Ge3K2O2 (#166) by ML-DFT-r2SCAN => bulk modulus 37.5 GPa
In0.5625Al0.0625Ga0.375As/Si0.1875Ge0.8125 on InP(001) by ML-HSE06 + spin-orbit coupling (remark: this method failed a lab check) => VBM of In0.5625Al0.0625Ga0.375As relative to Si0.1875Ge0.8125 -0.54 eV
SiSnSr2(001) surface (#38) by ML-BEEF-vdW, on RPBE's structures => ΔE_CO* (BEEF-vdW) -0.82 eV
GePtTi(110) surface (#216), from the bulk band edges by ML-DFT-r2SCAN => ionization potential 4.70 eV
β-Al0.75Ga1.25O3/β-Al1.25In0.5Ga0.25O3 on β-Al1.25Ga0.75O3(010) by an ML model of a dielectric-dependent hybrid + spin-orbit coupling (remark: this method failed a lab check) => CBM of β-Al1.25In0.5Ga0.25O3 relative to β-Al0.75Ga1.25O3 -0.54 eV
C14H12CdN4OS2 (#15) by ML-r2SCAN+rVV10 => hole effective mass m_p* 6.9 m_e
a-Bi40Sn36Sb24 by ML-r2SCAN+rVV10 (remark: a learned potential made the glass) => material density 7.17 g/cm3
rock salt-structured TiC (110) with an Ir (111) overlayer by ML-r2SCAN+rVV10 (remark: this method failed a lab check) => work of separation (WoS) 5.30 J m⁻²
Br4I2NbRb2 (#12) by ML-r2SCAN+rVV10 => enthalpy of formation -1.42 eV per atom
CGe8ThW10(11-20) surface (#156) by ML-DFT-PBEsol => vacuum work function 4.47 eV
Ba2NpO6Ta (#12) by ML-DFT-r2SCAN => electron effective mass m* 0.77 m_e
AuCsNe(0001) surface (#162) by ML-r2SCAN+rVV10 => ionization potential 3.50 eV